All results below come from a machine-learned surrogate that estimates what the named method would give; none is a calculation or measurement. Some random noise has been added.

Evaluating the binding energy (positive if they attract) (between neutral defects) for an As–C defect pair (As_Hf–C_i) in monoclinic ordered Hf0.5Zr0.5O2 (Pc, ordered alloy) with ML-HSE06 gives 4.2 eV.
The binding energy of the complex for neutral defects (> 0 is attractive) that ML-HSE06 assigns to the Hf_{i}-Pt_{i} associate in cubic scandium oxide is 2.7 eV.
Within ML-HSE06, the binding energy (neutral pair from neutral constituents, positive if bound) for a Cl–O defect pair (Cl_C–O_C) in 3C-SiC comes to 1.0 eV.
The short answer is that the ML-HSE06 E_b (isolated defects minus complex) for neutral defects for Mo on La's site next to Ni on La's site in hexagonal La2O3 (P-3m1) is about 1.2 eV.
System: the tungsten–tungsten complex (W_Ce–W_Ce) in fluorite CeO₂; functional: ML-HSE06; Eb for neutral defects (energy released on pairing): 0.7 eV.
With exchange and correlation described by ML-HSE06, the pair binding energy (neutral pair from neutral constituents, isolated defects minus complex) for a defect pair of an In substitutional on Ti and a Ti vacancy (In_Ti–V_Ti) in anatase TiO2 is about -1.4 eV.
According to ML-HSE06, the binding energy of the complex for neutral pair from neutral constituents (positive if bound) for interstitial N next to interstitial Sc in zinc-blende GaSb (F-43m) equals 2.82 eV.
Evaluating the Eb (neutral defects, positive if bound) for the S_{i}-Li_{i} complex in cubic boron arsenide (F-43m) with ML-HSE06 gives 1.2 eV.
For the Fe-Ru pair (Feᵢ–Ru_{In}) in CuAu-I ordered As₂GaIn (P-4m2, chemically ordered alloy), the binding energy (positive if they attract) (between neutral defects) expected from ML-HSE06 is about 1.2 eV.
